MgBe4TeS4 (space group Cc), F on S's site
functional: an ML model of the study of a defect (r²SCAN+rVV10, against HSE06's band edges, with one trapped carrier's self-interaction removed)
remark: further charges may be stable
ΔHf of the defect at EF = E_VBM + Eg/2 in its most favorable growth limit: 1.36 eV

Cu₄Li₂₀TeS₃₁ (space group #160)
functional: ML-HSE06 hybrid DFT
predicted band gap Eg: 1.29 eV

P6/mmm YGa2(0001) on P-421c Pd4S(100)
functional: ML-r²SCAN+rVV10
remark: this method failed a lab check
work of separation (WoS): 4.22 J/m^2

amorphous SiO2/HfO2 with an oxide layer of 50% Mg and 50% Sm
functional: ML-r2SCAN meta-GGA
remark: a learned potential made the glass; this method failed a lab check; the HfO2 is largely crystalline
Vt shift: -0.430 V

Sr₂GeSe₄ (space group #40)
functional: ML-HSE06 hybrid DFT
predicted band gap Eg: 2.77 eV

Zr₃O₃N₂ (space group #8), chlorine substitutional on oxygen
functional: ML-r²SCAN with HSE06 band edges
remark: further charges may be stable
trap level Et − Ev (0/1+): 3.49 eV

In₀.₁₈₇₅Al₀.₁₈₇₅Ga₀.₆₂₅As–HgZnSe (31.25% Hg) heterointerface, (001) orientation, at the in-plane lattice constant of InAs
functional: ML-HSE06+SOC
remark: this method failed a lab check
VBM of the first layer relative to the second layer: 0.50 eV

cobalt-barium-tantalum metallic glass (78 at.% Co, 18 at.% Ba and 4 at.% Ta)
functional: ML-r2SCAN meta-GGA
remark: a learned potential made the glass
density ρ: 7.19 g/cm^3